cubic BaO(100)/cubic Rb3AuO(110) interface | ML-r2SCAN+rVV10 with HSE06 band edges | valence offset (film less substrate): -0.64 eV
Pm-3m SrTiO3(100) on I23 Bi12GeO20(110) | ML-r2SCAN+rVV10 with HSE06 band edges | valence offset (film less substrate): -0.35 eV
monoclinic Pb2O3(100)/monoclinic BiVO4(11-1) interface | ML-r2SCAN+rVV10 with HSE06 band edges | valence offset (film less substrate): 0.09 eV
cubic LiCl(100)/orthorhombic SrN6(011) interface | ML-r2SCAN+rVV10 with HSE06 band edges | valence offset (film less substrate): -0.74 eV
orthorhombic BeO2H2(001)/rhombohedral RbErS2(10-14) interface, fit 3 | ML-r2SCAN+rVV10 with HSE06 band edges (remark: 4f levels left out) | valence offset (film less substrate): -3.18 eV
rhombohedral LaAlO3(01-12)/cubic GaP(100) interface, fit 2 | ML-r2SCAN+rVV10 with HSE06 band edges | valence offset (film less substrate): -2.40 eV
monoclinic LaTaO4(001)/cubic InSb(110) interface | ML-r2SCAN+rVV10 with HSE06 band edges | valence offset (film less substrate): -3.34 eV
orthorhombic SrCaSi(001)/orthorhombic FeSe2(010) interface, fit 3 | ML-r2SCAN+rVV10 with HSE06 band edges | valence offset (film less substrate): 0.30 eV